Formula, Space group, Functional, Result
NiPd6Zn2, P42/mnm, ML-DFT (r2SCAN), average linear thermal expansion coefficient at room temperature 13.1 ×10⁻⁶ K⁻¹
cubic SnSe, Fm-3m, ML-r²SCAN+rVV10, average linear thermal expansion coefficient at room temperature 22.7 ×10⁻⁶ K⁻¹
cubic Tl2Y6N, Fm-3m, ML-DFT (r2SCAN), average linear thermal expansion coefficient at room temperature 12.1 ×10⁻⁶ K⁻¹
cubic Mo21Hf8Eu3, Pm-3m, ML-DFT (r2SCAN), average linear thermal expansion coefficient at room temperature 6.2 ×10⁻⁶ K⁻¹
tetragonal Hf4Co4Te2PPd, I4/mmm, "ML-r²SCAN, quasi-harmonic to first order", direction-averaged linear expansion coefficient α_L(300 K) computed with the r2SCAN functional 10.1 ×10⁻⁶ K⁻¹
hexagonal Tc2Cu2Sc4Ge2O15, P63mc, "ML-r²SCAN, quasi-harmonic to first order", direction-averaged linear expansion coefficient α_L(300 K) computed with the r2SCAN functional 6.2 ×10⁻⁶ K⁻¹
cubic CoLa, Pm-3m, "ML-r²SCAN, quasi-harmonic to first order", direction-averaged linear expansion coefficient α_L(300 K) computed with the r2SCAN functional 14.2 ×10⁻⁶ K⁻¹
hexagonal Li12SrBa3Sb2P6, P-6m2, "ML-r²SCAN+rVV10, quasi-harmonic to first order", direction-averaged linear expansion coefficient α_L(300 K) computed with the r2SCAN functional 19.9 ×10⁻⁶ K⁻¹
MnAlGe2, Cmcm, "ML-r²SCAN, quasi-harmonic to first order", direction-averaged linear expansion coefficient α_L(300 K) computed with the r2SCAN functional 18.0 ×10⁻⁶ K⁻¹
Li16O7, Fm-3m, "ML-r²SCAN, quasi-harmonic to first order", direction-averaged linear expansion coefficient α_L(300 K) computed with the r2SCAN functional 23.6 ×10⁻⁶ K⁻¹
trigonal Pt2Co7, P-31m, "ML-r²SCAN, quasi-harmonic to first order", direction-averaged linear expansion coefficient α_L(300 K) computed with the r2SCAN functional 11.4 ×10⁻⁶ K⁻¹
orthorhombic FeScB4, Pbam, "ML-r²SCAN, quasi-harmonic to first order", direction-averaged linear expansion coefficient α_L(300 K) computed with the r2SCAN functional 6.3 ×10⁻⁶ K⁻¹
tetragonal MnLu6La5Sb5, P4/mmm, "ML-r²SCAN, quasi-harmonic to first order", direction-averaged linear expansion coefficient α_L(300 K) computed with the r2SCAN functional 11.1 ×10⁻⁶ K⁻¹
orthorhombic RhAl3O, Cmcm, "ML-r²SCAN, quasi-harmonic to first order", direction-averaged linear expansion coefficient α_L(300 K) computed with the r2SCAN functional 10.2 ×10⁻⁶ K⁻¹
monoclinic Sn2LuYCaTe2Se4, P2/m, "ML-r²SCAN, quasi-harmonic to first order", direction-averaged linear expansion coefficient α_L(300 K) computed with the r2SCAN functional 14.4 ×10⁻⁶ K⁻¹
triclinic Rh14Cu2Sr9O33, P1, "ML-r²SCAN, quasi-harmonic to first order", direction-averaged linear expansion coefficient α_L(300 K) computed with the r2SCAN functional 7.1 ×10⁻⁶ K⁻¹
orthorhombic Hf3BN5, Pnma, ML-DFT (r2SCAN), average linear thermal expansion coefficient at room temperature 6.3 ×10⁻⁶ K⁻¹
trigonal Bi2YNa3, P-3m1, "ML-r²SCAN+rVV10, quasi-harmonic to first order", direction-averaged linear expansion coefficient α_L(300 K) computed with the r2SCAN functional 26.0 ×10⁻⁶ K⁻¹
PdTl, P63/mmc, "ML-r²SCAN, quasi-harmonic to first order", direction-averaged linear expansion coefficient α_L(300 K) computed with the r2SCAN functional 15.7 ×10⁻⁶ K⁻¹
cubic Sc2NbGa, Fm-3m, "ML-r²SCAN, quasi-harmonic to first order", direction-averaged linear expansion coefficient α_L(300 K) computed with the r2SCAN functional 10.2 ×10⁻⁶ K⁻¹
α-PbGe4O9, -, ML-DFT (r2SCAN), average linear thermal expansion coefficient at room temperature 5.3 ×10⁻⁶ K⁻¹
tetragonal ZnHgTe2, P-4m2, ML-r²SCAN+rVV10, average linear thermal expansion coefficient at room temperature 6.6 ×10⁻⁶ K⁻¹
hexagonal GaRhNb, P63/mmc, "ML-r²SCAN, quasi-harmonic to first order", direction-averaged linear expansion coefficient α_L(300 K) computed with the r2SCAN functional 9.0 ×10⁻⁶ K⁻¹
MgNiSn, F-43m, ML-DFT (r2SCAN), average linear thermal expansion coefficient at room temperature 14.0 ×10⁻⁶ K⁻¹